Machine-learning estimates, not calculations

Q: What does ML-HSE06 give for a single Br atom replacing O directly beside Li at an interstitial site in o-HfO2 in Pca21 (remark: shallow levels aren't counted)?
A: The -2/-3 level relative to the VBM is 6.07 eV.

Task: estimate the ML-estimated HSE06 result for the F_i-N_i pair in wurtzite GaN.
Answer: fixed-charge binding energy for F_i(0) + N_i(+1) → F_i–N_i(+1) 1.53 eV

Q: What does ML-predicted HSE06 give for interstitial fluorine beside an arsenic atom occupying an oxygen site in monoclinic ZrO2?
A: The energy gain upon As_O(+5) + F_i(-1) → As_O–F_i(+4) is 2.44 eV.

Task: estimate the surrogate HSE06 result for the first-neighbour pair formed by Mg substituting for Si and the W_Si substitutional defect in 4H-SiC (remark: shallow levels aren't counted).
Answer: -1/-2 thermodynamic level below the CBM 0.24 eV